1. BiOCl(001) on an AlAs(100) substrate: ML-r2SCAN+rVV10 (remark: this method failed a lab check) work of separation W_sep 0.43 J m⁻²